Estimates for ideal, clean interfaces

{"compound": "cubic Ir(111) on orthorhombic Sr2Si(010)", "method": "estimated r²SCAN+rVV10", "remark": "this method failed a lab check: work of separation", "work of separation [J/m²]": 3.37}
{"compound": "hexagonal Nb2GaC(0001) on cubic Ge(110)", "method": "estimated r²SCAN+rVV10", "remark": "this method failed a lab check: work of separation", "work of separation [J/m²]": 3.67}
{"compound": "Im-3m Nb(100) on P4mm BaTiO3(100)", "method": "estimated r²SCAN+rVV10", "remark": "this method failed a lab check: work of separation", "work of separation [J/m²]": 2.93}
{"compound": "tetragonal CuAlS2(101) on trigonal MgCl2(0001)", "method": "estimated r²SCAN+rVV10", "work of separation [J/m²]": 0.17}
{"compound": "P21/m TaS3(10-2) on Fm-3m PbTe(100)", "method": "estimated r²SCAN+rVV10", "remark": "this method failed a lab check: work of separation", "work of separation [J/m²]": 0.23}
{"compound": "orthorhombic YF3(010) on chalcopyrite ZnSnSb2(100)", "method": "estimated r²SCAN+rVV10", "work of separation [J/m²]": 0.19}
{"compound": "hexagonal Y5Ge3(10-10) on orthorhombic La4O4Se3(100)", "method": "estimated r²SCAN+rVV10", "remark": "this method failed a lab check: work of separation", "work of separation [J/m²]": 1.9}
{"compound": "orthorhombic CrB(010) on orthorhombic Ca2SnO4(111)", "method": "estimated r²SCAN+rVV10", "remark": "this method failed a lab check: work of separation", "work of separation [J/m²]": 2.05}
{"compound": "cubic LaMg2(111) on fcc Rh(111)", "method": "estimated r²SCAN+rVV10", "work of separation [J/m²]": 3.94}
{"compound": "scheelite CaWO4(001) on tetragonal BiOF(001)", "method": "estimated r²SCAN+rVV10", "work of separation [J/m²]": 0.78}
{"compound": "P4/nmm HfSiS(001) on Im-3m Cr(110)", "method": "estimated r²SCAN+rVV10", "work of separation [J/m²]": 1.92}
{"compound": "cubic Ir(100) on orthorhombic perovskite NaMgF3(101)", "method": "estimated r²SCAN+rVV10", "remark": "this method failed a lab check: work of separation", "work of separation [J/m²]": 0.72}
{"compound": "R-3 ZnTiO3(0001) on P-4m2 CdZnTe2(100) [zincblende (110)]", "method": "estimated r²SCAN+rVV10", "work of separation [J/m²]": 0.55}
{"compound": "orthorhombic SrRuO3(010) on tetragonal Sn(100)", "method": "estimated r²SCAN+rVV10", "work of separation [J/m²]": 1.77}
{"compound": "P63/mmc Ta4AlC3(0001) on P6222 NbGe2(10-10)", "method": "estimated r²SCAN+rVV10", "work of separation [J/m²]": 3.94}
{"compound": "cubic V3Ge(110) on hexagonal Ti2InN(0001)", "method": "estimated r²SCAN+rVV10", "work of separation [J/m²]": 4.23}
{"compound": "Im-3m Mo(110) on I4/mcm W5Si3(100)", "method": "estimated r²SCAN+rVV10", "work of separation [J/m²]": 3.54}
{"compound": "R-3m CaCN2(01-12) on Fd-3m C(100)", "method": "estimated r²SCAN+rVV10", "work of separation [J/m²]": 1.24}
{"compound": "fcc Au(100) on cubic NiAl(110)", "method": "estimated r²SCAN+rVV10", "work of separation [J/m²]": 2.93}
{"compound": "tetragonal CoPt(001) on monoclinic Al2O3(100)", "method": "estimated r²SCAN+rVV10", "remark": "this method failed a lab check: work of separation", "work of separation [J/m²]": 0.68}
{"compound": "fcc Rh(100) on rock-salt InTe(111)", "method": "estimated r²SCAN+rVV10", "work of separation [J/m²]": 2.69}
{"compound": "Pd(111) on Ga2O3(010) (β-gallia structure)", "method": "estimated r²SCAN+rVV10", "remark": "this method failed a lab check: a work of adhesion's change between two substrates", "work of separation [J/m²]": 1.82}
{"compound": "P4/mmm BaNb7O9(001) on R-3m LiPb(11-20)", "method": "estimated r²SCAN+rVV10", "work of separation [J/m²]": 1.03}
{"compound": "Ti(0001) on Al2O3(100) (β-gallia structure)", "method": "estimated r²SCAN+rVV10", "remark": "this method failed a lab check: a work of adhesion's change between two substrates", "work of separation [J/m²]": 1.28}
{"compound": "R-3m B13C2(0001) on I4/mmm TiAl3(112)", "method": "estimated r²SCAN+rVV10", "work of separation [J/m²]": 3.91}
{"compound": "orthorhombic InI(111) on antifluorite Na2O(111)", "method": "estimated r²SCAN+rVV10", "work of separation [J/m²]": 0.45}
{"compound": "cubic LaPd3(110) on trigonal La2O2Se(01-11)", "method": "estimated r²SCAN+rVV10", "remark": "this method failed a lab check: work of separation", "work of separation [J/m²]": 1.39}
{"compound": "Cd(0001) coating on wurtzite-structured BeO(10−10)", "method": "estimated r²SCAN+rVV10", "remark": "this method failed a lab check: a work of adhesion's change between two substrates", "work of separation [J/m²]": 0.39}
{"compound": "cubic ZnS(111)B on trigonal MgCl2(0001)", "method": "estimated r²SCAN+rVV10", "work of separation [J/m²]": 0.21}
{"compound": "Rh(001) coating on matlockite-structured LaOCl(001)", "method": "estimated r²SCAN+rVV10", "remark": "this method failed a lab check: a work of adhesion's change between two substrates", "work of separation [J/m²]": 0.89}
{"compound": "I4/mmm In(101) on Fm-3m Co(111)", "method": "estimated r²SCAN+rVV10", "work of separation [J/m²]": 2.39}
{"compound": "R-3m B6O(0001) on Fm-3m Li3Sb(111)", "method": "estimated r²SCAN+rVV10", "work of separation [J/m²]": 1.53}